Machine-learning estimates for known or invented materials (not calculations):

With ML-r²SCAN, we obtain for monoclinic Ti₁₀Mn (C2/m) a bulk modulus of 110 GPa.

With ML-r²SCAN, we obtain for the BeCu–SiGe(110) interface an interface energy of 1.18 J/m².

Calculations on tetragonal ordered CdSn₀.₅Si₀.₅As₂ (I4̄) with ML-r2SCAN+rVV10 (remark: without LO-TO splitting) yield a top optical phonon of 383 cm⁻¹.

With ML-HSE06 with spin–orbit coupling, we obtain for the junction between GaSb and Ge, coherently strained to (001)-oriented GaAs₀.₁₈₇₅Sb₀.₈₁₂₅ (remark: this method failed a lab check) an electron barrier from the first layer into the second of -0.73 eV.

Calculations on a neutral vacancy on the O sublattice (VO) in rhombohedral NiPbSr₃O₆ (R3̄c) (oxygen chemical potential at its upper limit) with ML-r2SCAN+U yield a defect formation energy of 2.78 eV.

With ML-r2SCAN+rVV10, we obtain for monoclinic Bi₃AgTe₅ (C2/c) a static permittivity of 88.

Calculations on monoclinic K₂GeO₂S (C2/m) with ML-HSE yield a predicted band gap of 4.37 eV.

Calculations on the (202̄3) hexagonal Hf₄C₂AsSe surface (P6̄m2) with ML-r²SCAN yield an adsorption energy of H by r2SCAN of -0.98 eV.

With ML-r²SCAN, we obtain for triclinic Hg₃Mg₄CaRb₈Cl₆F₁₈ (P1̄) a hole mass of 7.1 m_e.

Calculations on a-B₃₀Zr₇₀ (mass density 3.020 g cm⁻³) with ML-r2SCAN+rVV10 (remark: a learned potential made the glass) yield a Young's modulus of 163 GPa.

Calculations on the (110) orthorhombic SnK₂Te₄ surface (Pnma) with ML-r2SCAN+rVV10 yield an ionization potential of 4.44 eV.

Calculations on the (0001) hexagonal WZr₂B₆ surface (P6₃/mmc) with ML-r²SCAN yield a surface energy of 2.99 J/m².

Calculations on amorphous La83Y9B8 oxide with ML-r2SCAN+rVV10 (remark: a learned potential made the glass) yield a formation energy of -3.63 eV/atom.

Calculations on trigonal Sr₂MgSc₂ (P3̄m1) with ML-r²SCAN yield a bulk modulus of 25.1 GPa.

With ML-r²SCAN, we obtain for the (311) cubic Cd₃Sc surface (Fm3̄m) a work function of 3.86 eV.

With ML-HSE06 with spin–orbit coupling, we obtain for the junction between ZnSe and In₀.₀₆₂₅Al₀.₉₃₇₅P₀.₆₈₇₅Sb₀.₃₁₂₅, coherently strained to (001)-oriented GaAs (remark: this method failed a lab check) a hole barrier from the first layer into the second of -0.90 eV.

With ML-r²SCAN, we obtain for Ti5Cr5Sb2AsP3 (Pccm) a bulk modulus of 112 GPa.

With ML-r2SCAN+rVV10 with HSE06 band edges, we obtain for the LiYF₄(101) (scheelite type)–Ni(111) interface an electron barrier of 4.29 eV.

With ML-HSE, we obtain for rhombohedral AlCo₃Mg₂Se₈ (R3̄m) a predicted band gap of 1.57 eV.

With ML-r2SCAN with HSE06's shift, we obtain for non-crystalline Se₆₂Sb₂₃Ba₁₅ (remark: a learned potential made the glass; this method failed a lab check) a predicted Tauc gap of 1.66 eV.

Calculations on monoclinic Zr₂In₂MnSe₆ (C2/m) with ML-HSE yield a predicted band gap of 0.65 eV.

Calculations on Co on Ca's site in CaAl2O4 (P21/c) with ML-r2SCAN with HSE06 band edges (remark: further charges may be stable) yield a transition level above valence band (0/-1) of 5.07 eV.

Calculations on the cubic TlBr(110)/monoclinic ZnSiO₃(110) interface, coincidence cell 2 with ML-r2SCAN+rVV10 (remark: this method failed a lab check) yield a work of separation of 0.61 J/m².

With ML-r²SCAN, we obtain for tetragonal Ni₂Y₂B₂CN (P4mm) a shear modulus of 99 GPa.